crystal & symmetry & case & method & remark & result \\
\hline
Ge$_{4}$SiSe$_{6}$ & Cc & $\mathrm{Ti_{Ge}}$ & an ML model of the study of a defect (r²SCAN+rVV10, against HSE06's band edges) & further charges may be stable & ΔH$_{f}$ of the defect at E$_{F}$ = E$_{VBM}$ + E$_{g}$/2 in its most favorable growth limit 1.8 eV \\
Y3CuSiTe7 & P63 & Si on Y's site, in the growth that favours it most & ML-r²SCAN with HSE06 band edges & further charges may be stable & formation energy for E$_{F}$ in the middle of the band gap 1.3 eV \\